Machine-learning estimates, not calculations

| compound | method | remark | ideal work of separation [J m⁻²] |
|---|---|---|---|
| WB(001) [I41/amd]/YGe3(010) [Cmcm] stack | ML-r2SCAN+rVV10 | - | 2.91 |
| Ba3MgNb2O9(10-12) [P-3m1]/SrCN2(11-20) [R-3m] stack | ML-r2SCAN+rVV10 | - | 1.28 |
| TaC(100) [Fm-3m]/HfRu(100) [Pm-3m] stack | ML-r2SCAN+rVV10 | - | 5.26 |
| ScB2(0001) [P6/mmm]/MgPSe3(0001) [R-3] stack | ML-r2SCAN+rVV10 | this method failed a lab check: work of separation | 2.66 |
| I-4 Zr3Te(110) on I4mm BaSrTi2O6(110) [perovskite (100)] | ML-r2SCAN+rVV10 | this method failed a lab check: work of separation | 2.97 |
| LiZn(110) [Fd-3m]/SrCl2(111) [Fm-3m] stack | ML-r2SCAN+rVV10 | this method failed a lab check: work of separation | 0.34 |
| Ag(110) [Fm-3m]/Rb2CaH4(001) [I4/mmm] stack | ML-r2SCAN+rVV10 | this method failed a lab check: work of separation | 0.65 |
| Au(100) [Fm-3m]/Li(111) [Im-3m] stack | ML-r2SCAN+rVV10 | - | 2.86 |
| Ni(001) deposited on Ta2Si(112) | ML-r2SCAN+rVV10 | this method has passed no lab check, and failed one on pairs that react | 4.79 |
| LaPd3(110) [Pm-3m]/Fe(100) [Im-3m] stack | ML-r2SCAN+rVV10 | - | 2.92 |
| Li(110) deposited on Ta-terminated Ta2AlC(0001) | ML-r2SCAN+rVV10 | this method has passed no lab check, and failed one on pairs that react | 2.31 |
| Al(001) deposited on β-silicon nitride-type Si3N4(0001) | ML-r2SCAN+rVV10 | this method failed its lab check | 1.62 |
| P-3m1 SnS2(0001) on I4/mmm Rb2CaH4(001) | ML-r2SCAN+rVV10 | - | 0.22 |
| Cu3Sn(001) [Pmmn]/BaO(100) [Fm-3m] stack | ML-r2SCAN+rVV10 | this method failed a lab check: work of separation | 0.67 |
| KBr(100) [Fm-3m]/LaSF(001) [P4/nmm] stack | ML-r2SCAN+rVV10 | - | 0.24 |
| Na(110) deposited on BaF2(110) | ML-r2SCAN+rVV10 | this method failed a lab check: a work of adhesion's change between two substrates | 0.37 |
| Fm-3m Al(110) on Pnma ZrPtGe(001) | ML-r2SCAN+rVV10 | - | 3.3 |
| BaPd(010) [Cmcm]/YNi2(100) [Fd-3m] stack | ML-r2SCAN+rVV10 | - | 1.59 |
| LaRh(010) [Cmcm]/SrNbO3(010) [Pnma] stack | ML-r2SCAN+rVV10 | - | 2.83 |
| P63/mmc Ta2AlC(0001) on Fm-3m Rh(111) | ML-r2SCAN+rVV10 | - | 6.38 |
| LaZn(100) [Pm-3m]/BaSnO3(100) [Pm-3m] stack | ML-r2SCAN+rVV10 | this method failed a lab check: work of separation | 3.4 |
| Nb2C(100) [Pnma]/Hf(10-11) [P63/mmc] stack | ML-r2SCAN+rVV10 | - | 4.52 |
| NbFeSb(110) [F-43m]/LaLuO3(100) [Pnma] stack | ML-r2SCAN+rVV10 | - | 2.17 |
| Pnma BaCu2S2(101) on Fd-3m Ge(111) | ML-r2SCAN+rVV10 | - | 1.48 |